All results below come from a machine-learned surrogate that estimates what the named method would give; none is a calculation or measurement. Some random noise has been added.

If you need the binding energy of the added interstitial for an interstitial Ti atom attached to a vacancy with one Mg on neighbouring lattice sites in Ge (Fd-3m) (remark: all defects neutral), ML-predicted HSE06 gives 2.23 eV.
ML-predicted HSE06 neutral-pair binding energy for one Ni atom in an interstitial position adjacent to H substituting for Ge in SiGe: about 2.88 eV.
The ML-predicted HSE06 data give the interstitial trapping energy for the vacancy-centred Be2V cluster in germanium with one Ag atom in an interstitial position attached (remark: all defects neutral) as about 3.3 eV.
If ML-predicted HSE06 is used for the defect in Ge (Fd-3m) made by adding an interstitial Zn atom to a vacant site bordered by two Mg in substitutional positions, the resulting attachment energy (one extra neutral interstitial joining a neutral cluster, positive if bound) is 2.2 eV.
ML-predicted HSE06 defect binding energy (pair and separate parts all uncharged, positive means bound) for Ba on the Si sublattice and the Ag_i defect in adjacent positions in the Si lattice: 2.6 eV.
Modelling Ti substituting for Si and an interstitial vanadium atom in adjacent positions in the silicon lattice with ML-predicted HSE06, one finds that the pair dissociation energy (energy needed to split the neutral pair into isolated neutral defects) is 1.96 eV.
With ML-predicted HSE06, the defect binding energy (pair and separate parts all uncharged, positive means bound) for the Zr_Ge substitutional defect adjacent to substitutional Ni on the Si site in SiGe (F-43m) is about 1.44 eV.
In ML-predicted HSE06, the binding energy (separated minus paired, all defects neutral) associated with the nearest-neighbour pair of a single C atom replacing Ge and Pt substituting for Si in SiGe, ordered as zinc blende (the real alloy is random) is 0.4 eV.
With exchange and correlation described by ML-predicted HSE06, the attachment energy (one extra neutral interstitial joining a neutral cluster, positive if bound) for the defect in silicon made by adding the Cr interstitial to the Bi2V cluster is about 1.9 eV.
Turning to the complex formed when an interstitial Cr atom joins a single SiV defect in Ge (Fd-3m) (remark: all defects neutral), the ML-predicted HSE06 stepwise interstitial binding energy amounts to 3.9 eV.
Property: pair binding energy (energy of the isolated neutral defects minus that of the neutral pair); system: Au at a site normally held by Ge and substitutional Fe on the Ge site on neighbouring sites in SiGe, ordered as zinc blende (the real alloy is random); ML-predicted HSE06 value: 0.7 eV.
The entry for a vacancy with one Bi and three N on neighbouring lattice sites in Ge records the ML-predicted HSE06 total binding energy (neutral cluster relative to all its separate neutral parts, positive if bound) as 7.1 eV.
